Estimates, from a fitted model

Columns: ML-estimated thermal conductivity [W/(m K)]; ML-estimated coefficient of linear thermal expansion [10⁻⁶ K⁻¹]; ML-estimated shear modulus [gigapascals]; ML-estimated volume per atom [Å³]
Sr₉CrBr₃N₆ = 1.7, 15.9, 28.7, 23.0
MgSrAs2Ag2 = 1.4, 17.6, 33.8, 21.9
Co₀.₃CuSn₁.₇S₄ = 1.2, 11.9, 27.9, 20.4
Al₀.₃₅Cr₁.₄₄₆Fe₀.₉₆₄O₄ = 7.3, 7.2, 90, 9.89
NbCoP = 11, 9.1, 124, 12.73
SeCoP = 16, 8.5, 113, 14.77
Rb₂Cd₁₁As₈ = 1.2, 21.7, 17.8, 26.1
LiYb₀.₉₂Rh₀.₀₈Cl₄ = 1.1, 22.9, 12.1, 23.5
LiEu3GaCuH12 = 2.7, 20.6, 26.7, 10.95
MgGeP₂ (magnesium germanium diphosphide) = 21, 4.3, 32.9, 21.9
Cs3PSe3 = 0.51, 31.2, 6.4, 38.6
IrSn₀.₄₉Se₁.₅₁ = 3.9, 8.5, 56, 19.38
Bi₄Se₅Cl₂ = 0.66, 17.5, 14.8, 27.9
Ca₄ErFe₃O₁₀ = 3.8, 9.8, 58, 12.45
InSiS₃ = 1.6, 11.8, 19.0, 22.2
Ga₂Si₂O₇ = 7.9, 4.1, 72, 10.92